Surrogate-model predictions

Task: estimate the estimated r²SCAN+rVV10 result for P63/mmc NiAs(10-11) on Fm-3m Rh(111).
Answer: work of separation 3.5 J/m²

Q: What does estimated r²SCAN+rVV10 give for a Ba(110)/RuSi(110) stack (remark: this method has passed no lab check, and failed one on pairs that react)?
A: The work of separation is 1.9 J/m².

Q: What does estimated r²SCAN+rVV10 give for tetragonal NbAs(103) on top of Heusler Co2FeSi(110)?
A: The work of separation is 2.8 J/m².

Task: estimate the estimated r²SCAN+rVV10 result for D022 NbGa3(101) on top of C15 LuIr2(100).
Answer: work of separation 3.7 J/m²